Machine-learning estimates, not calculations

At the ML-estimated r²SCAN+rVV10 level, C2/m NbAs2(001) on Fm-3m CaF2(111) (remark: this method failed a lab check: work of separation) shows a work of separation of 0.72 J/m2.
At the ML-estimated r²SCAN+rVV10 level, a film of LaOF (100) on TiPtGe (100) shows a work of separation of 1.32 J/m2.
At the ML-estimated r²SCAN+rVV10 level, Ce(001) on Y2Si2O7(110) (thortveitite structure) (remark: this method failed a lab check: a work of adhesion's change between two substrates) shows a work of separation of 1.28 J/m2.
According to ML-estimated r²SCAN+rVV10, a film of NbP (001) on KAlF4 (001) (remark: this method failed a lab check: work of separation) has a work of separation of 0.19 J/m2.
According to ML-estimated r²SCAN+rVV10, a film of PdCoO2 (0001) on CuAu (101) has a work of separation of 3.78 J/m2.
At the ML-estimated r²SCAN+rVV10 level, RuAl(110) on Y-ended YB2(0001) (aluminium diboride structure) (remark: this method has passed no lab check, and failed one on pairs that react) shows a work of separation of 3.43 J/m2.
At the ML-estimated r²SCAN+rVV10 level, a W (110) coating on 4H-structured SiC (10−10) (remark: this method failed its lab check) shows a work of separation of 3.87 J/m2.
According to ML-estimated r²SCAN+rVV10, P4/mmm TiAlN2(001) [rock salt (100)] on F-43m ScNiSb(100) (remark: this method failed a lab check: work of separation) has a work of separation of 2.22 J/m2.
At the ML-estimated r²SCAN+rVV10 level, Pm-3m TiRe(110) on Fm-3m SrF2(111) (remark: this method failed a lab check: work of separation) shows a work of separation of 0.56 J/m2.
According to ML-estimated r²SCAN+rVV10, a film of YPt2 (111) on Ho (0001) has a work of separation of 3.77 J/m2.
According to ML-estimated r²SCAN+rVV10, P63/mmc Mg(10-11) on I-4 Ni3P(100) has a work of separation of 2.72 J/m2.
At the ML-estimated r²SCAN+rVV10 level, a film of Co2B (110) on Na (110) shows a work of separation of 1.8 J/m2.
At the ML-estimated r²SCAN+rVV10 level, a film of RbCaF3 (100) on SrAgP (10-14) shows a work of separation of 0.92 J/m2.
According to ML-estimated r²SCAN+rVV10, Im-3m Fe(100) on P63/mmc Ru(10-10) has a work of separation of 4.79 J/m2.
At the ML-estimated r²SCAN+rVV10 level, a film of Zr2InN (10-10) on TaGe2 (10-10) shows a work of separation of 2.71 J/m2.
At the ML-estimated r²SCAN+rVV10 level, a film of Ni2Si (100) on Nb4AlC3 (0001) shows a work of separation of 4.43 J/m2.